CsTl(SeH)2 (I4/m) was studied in ML-r²SCAN+rVV10, where its energy of formation equals -0.6 eV per atom.
Sc and Te on each other's sites in Hf2Sc3Te7 (C222) (charge: 0) was studied in ML-r²SCAN+rVV10, where its energy to exchange two nearby atoms equals 5.4 eV.
Within ML-HSE06 + SOC, the InP/AlAs heterojunction, strained to InAs (001) (remark: this method failed a lab check) is found to have a hole barrier from the first layer into the second of -0.1 eV.
Within ML-G0W0 with spin-orbit coupling, Sr5Tl2Sb2As2C2O11 (Pm) is found to have a predicted band gap of 2.1 eV.
Within ML-r²SCAN+rVV10, Nb(110) deposited on SrRuO3(010) (remark: this method failed a lab check) is found to have a work of separation of 5.3 J/m².
BaNd2PtO5 (P4/mbm) was studied in ML-r²SCAN, where its mean electron mass equals 0.8 electron masses.
Sb-As-Ge-Si glass (12 at.% As, 5 at.% Ge and 3 at.% Si, balance Sb) was studied in an ML model of a learned potential, where its density equals 5.6 g/cm³.
amorphous Al49Mg30La12Si9 oxide was studied in an ML model of a learned potential, where its density equals 3.4 g/cm³.